These calculated values have been blurred a little, so none is exact

With approximate HSE06, we obtain for Cl on O's site next to Si on Zn's site in B4 ZnO a binding energy (positive if they attract) (between neutral defects) of -1.87 eV.

With approximate HSE06, we obtain for Zr at a site normally held by Hf next to the F interstitial in monoclinic HfO2 (remark: Zr_Hf–F_i can rearrange into a lower defect; F_i can rearrange into a lower defect) a reaction energy gain for Zr_Hf(0) + F_i(-1) → Zr_Hf–F_i(-1) of 0.22 eV.

With approximate HSE06, we obtain for the V_O defect directly beside the Zn_Sn substitutional defect in rutile SnO2 (space group P42/mnm) a binding energy (positive if they attract) (between neutral defects) of 5.42 eV.

Calculations on Bi on Si's site next to Zn on Si's site in diamond cubic Si (space group Fd-3m) with approximate HSE06 yield an energy released by the reaction Bi_Si(+1) + Zn_Si(-1) → Bi_Si–Zn_Si(0) of 0.89 eV.

With approximate HSE06, we obtain for N replacing an O atom paired with a Ta atom occupying a Zr site in monoclinic ZrO2 a charge-conserving binding energy for N_O(+2) + Ta_Zr(+1) → N_O–Ta_Zr(+3) of 0.13 eV.

Calculations on a complex of B substituting for Ga and substitutional C on the Ga sublattice in wurtzite GaN (space group P63mc) with approximate HSE06 yield a binding energy (positive if they attract) (B_Ga(0) + C_Ga(+2) → B_Ga–C_Ga(+2)) of 1.12 eV.

Calculations on C in place of one O atom next to F replacing an O atom in alpha-Al2O3 (space group R-3c) with approximate HSE06 yield a binding energy (positive if they attract) (C_O(0) + F_O(+1) → C_O–F_O(+1)) of -0.03 eV.

With approximate HSE06, we obtain for Ti at a Hf site next to a vacant Hf site in hafnon, HfSiO4 (remark: the host may rearrange around Ti_Hf–v_Hf(+2); the host may rearrange around v_Hf(+2)) a binding energy (positive if they attract) (Ti_Hf(0) + v_Hf(+2) → Ti_Hf–v_Hf(+2)) of 0.49 eV.

Calculations on the 1NN complex of Mg substituting for Ga with one Fe atom in place of a host Ga atom in β-Ga2O3 with approximate HSE06 yield a neutral complex dissociation energy of 0.51 eV.

With approximate HSE06, we obtain for the first-neighbour pair formed by a single N vacancy and substitutional Zr on the Al site in w-AlN an equilibrium binding energy at the valence band's top of -1.64 eV.

With approximate HSE06, we obtain for a nearest-neighbor pair of a vacant arsenic site and magnesium at a gallium site in cubic GaAs (remark: v_As can rearrange into a lower defect) a fixed-charge binding energy (q = +2) of 0.77 eV.

With approximate HSE06, we obtain for N on C's site next to O on C's site in 3C-SiC a pair binding energy (N_C(+1) + O_C(+1) → N_C–O_C(+2)) of -0.41 eV.

Calculations on Ge on C's site next to interstitial C in C (space group Fd-3m) with approximate HSE06 (remark: Ge_C–C_i(-2) may not be converged) yield a complex binding energy, Ge_C(0) + C_i(-2) → Ge_C–C_i(-2) of 2.66 eV.

Calculations on substitutional F on the O sublattice beside a F atom occupying an O site in ZrSiO4 (space group I41/amd) with approximate HSE06 yield a binding energy evaluated at mid-gap of -0.5 eV.

Calculations on substitutional As on the B site directly beside the B vacancy in cubic BAs (space group F-43m) with approximate HSE06 yield an energy gain upon As_B(+2) + v_B(-1) → As_B–v_B(+1) of 1.21 eV.

With approximate HSE06, we obtain for a vacancy on the P sublattice paired with the N-on-P substitution at nearest-neighbour distance in zinc-blende InP a binding energy of the pair in charge state +3 of 0.49 eV.

With approximate HSE06, we obtain for Ge on the In site next to Zn replacing an In atom in c-In2O3 a binding energy for E_F pinned at the conduction band's bottom of 0.26 eV.

With approximate HSE06, we obtain for B occupying one Si site directly beside Hf occupying one Si site in beta-Si3N4 (space group P63/m) (remark: some electrons of B_Si–Hf_Si(-2) may be the host's own) a binding energy (positive if they attract) (B_Si(-1) + Hf_Si(-1) → B_Si–Hf_Si(-2)) of -0.74 eV.

Calculations on O on F's site next to a vacancy of Ca in fluorite CaF2 with approximate HSE06 (remark: O_F–v_Ca(-3) may not be converged; O_F–v_Ca can rearrange into a lower defect) yield an equilibrium binding energy at the conduction band's bottom of -1.97 eV.

Calculations on the nearest-neighbour pair of a vacant O site and one N atom in place of a host O atom in rock-salt MgO with approximate HSE06 (remark: N_O–v_O(+5) may not be converged) yield a defect-pair binding energy for N_O(+3) + v_O(+2) → N_O–v_O(+5) of -1.04 eV.

With approximate HSE06, we obtain for one H atom in an interstitial position directly beside the Be-on-Ga substitution in zinc-blende GaSb (space group F-43m) a fixed-charge binding energy for Be_Ga(-1) + H_i(+1) → Be_Ga–H_i(0) of 0.84 eV.

Calculations on a vacancy on the Al site beside substitutional C on the As sublattice in zinc-blende AlAs (space group F-43m) with approximate HSE06 (remark: C_As–v_Al(0) can rearrange into a lower defect; C_As–v_Al can rearrange into a lower defect; v_Al(+1) can rearrange into a lower defect; v_Al can rearrange into a lower defect) yield a binding energy (positive if they attract) (Fermi level at the valence band's top) of -0.27 eV.

Calculations on a nearest-neighbor pair of a vacancy on the O site and B at a Si site in alpha-quartz SiO2 (space group P3221) with approximate HSE06 yield a binding energy evaluated at mid-gap of 1.75 eV.

Calculations on Li on Zn's site next to Sn on In's site in crystalline InGaZnO4, with Ga and Zn ordered in rows with approximate HSE06 yield a binding energy (positive if they attract) (Li_Zn(-1) + Sn_In(+1) → Li_Zn–Sn_In(0)) of 0.16 eV.

Calculations on the P_Ge-S_Ge complex in diamond-cubic Ge (space group Fd-3m) with approximate HSE06 yield a binding energy with the Fermi level at the valence band's top of 0.06 eV.

Calculations on Al on Si's site next to a vacancy of N in orthorhombic Si2N2O with approximate HSE06 (remark: Al_Si–v_N can rearrange into a lower defect; v_N can rearrange into a lower defect) yield a binding energy (positive if they attract) (Al_Si(-1) + v_N(-1) → Al_Si–v_N(-2)) of -1.09 eV.

Calculations on Li on Zn's site next to a vacancy of Se in zinc-blende ZnSe (space group F-43m) with approximate HSE06 yield a binding energy (Fermi level at mid-gap) of 0.83 eV.

Calculations on B occupying one N site as a nearest neighbour of the Be_B substitutional defect in h-BN (space group P63/mmc) with approximate HSE06 yield a Fermi-level-dependent binding energy at the conduction band's bottom of -1.94 eV.

With approximate HSE06, we obtain for F in place of one O atom paired with a F atom occupying an O site in Hf0.5Zr0.5O2 in hafnia's polar orthorhombic form, with Hf and Zr in alternate (001) planes an energy gain upon F_O(+1) + F_O(+1) → F_O–F_O(+2) of 0.15 eV.